## NaMn$_3$FeO$_8$ [P$\bar{4}$m2]
ML-r²SCAN+U results
hole mass: 5.0 m_e

## amorphous Zn-doped B$_2$O$_3$ (6 cation % Zn)
ML-r2SCAN results
remark: a learned potential made the glass
static dielectric constant: 3.95

## Rh3Se8 on Ge(110)
ML-r²SCAN with HSE06 band edges results
remark: this method failed a lab check
electron barrier: 0.47 eV

## Ca$_7$Zn$_2$Ge$_6$N$_{14}$ [Fmm2], O replacing N (O$_{N}$)
ML-HSE06 results
remark: further charges may be stable
transition level above valence band (+1/0): 2.91 eV

## Ag$_2$HgGeS$_4$ [Pmn2$_1$], Hg-on-Ag antisite defect (Hg$_{Ag}$)
ML-HSE06 results
remark: further charges may be stable
transition level above valence band (+1/0): 1.32 eV

## SnS monolayer supported on Mg(10$\bar{1}$0)
ML-r²SCAN+rVV10 results
unrelaxed work of separation: 0.66 J/m²

## AgPtSe$_2$ [C2]
ML-r²SCAN+rVV10 results
estimated band gap: 0.00 eV

## BaZrO$_3$(100) [Pm$\bar{3}$m] with an AlInAs$_2$(100) [P$\bar{4}$m2] [zincblende (110)] overlayer
ML-r²SCAN+rVV10 with HSE06 band edges results
valence offset (film less substrate): 2.86 eV

## Nd$_8$Cr$_7$IrO$_{24}$ [P$\bar{1}$]
ML-r²SCAN+U and HSE06 results
static dielectric constant: 17.9

## Np$_8$Cr$_3$WN$_{12}$ [P4/mmm]
ML-r2SCAN results
bulk modulus: 189 GPa

## GaRhPtCdSi$_2$ [Cc], (11$\bar{1}$) surface
ML-RPBE results
adsorption energy of H by RPBE: -0.17 eV

## CsKAg$_4$Te$_2$Se [C2/m], (20$\bar{3}$) surface
ML-r²SCAN+rVV10 results
surface energy: 0.40 J/m2

## SbGeSe4 [I-42m], (213) surface
ML-r²SCAN+rVV10 results
surface energy: 0.25 J/m2

## amorphous titanium-iron-tungsten-boron (60 at.% Ti, 25 at.% Fe, 6 at.% W and 9 at.% B)
ML-r2SCAN results
remark: a learned potential made the glass; the modulus is about 15% above a fully relaxed glass's
Young's modulus: 111 GPa

## arsenene monolayer supported on Ru(10$\bar{1}$1)
ML-r²SCAN+rVV10 results
unrelaxed work of separation: 2.89 J/m²

## Cs$_2$HgI [Cmcm]
ML-r²SCAN+rVV10 results
estimated band gap: 0.00 eV

## Mg$_{16}$Ni$_8$Sn$_{21}$Bi$_3$Au$_{24}$ [P1]
ML-r2SCAN results
estimated band gap: 0.00 eV

## Ti$_2$AlGaO$_7$ [P$\bar{1}$]
ML-r2SCAN results
mean electron effective mass: 4.2 m_e

## Zr$_2$SnO$_6$ [P$\bar{3}$1m]
ML-r2SCAN results
shear modulus: 101 GPa

## amorphous Ga80Zr10Sn10 oxide
ML-r²SCAN+rVV10 results
remark: a learned potential made the glass
density: 5.46 g/cm³

## amorphous Ti$_{21.5}$Si$_{14.9}$O$_{45.2}$N$_{18.4}$
an ML model of a learned potential results
density: 3.58 g/cm³

## Be4B on InAlAs2(001)
ML-r2SCAN results
interface energy: 1.29 J/m²

## CrF5 [Pbcm]
ML-r²SCAN+U results
shear modulus: 9.0 GPa

## LuYCo$_2$C$_2$ [P$\bar{4}$m2], (102) surface
ML-r2SCAN results
surface energy: 1.96 J/m2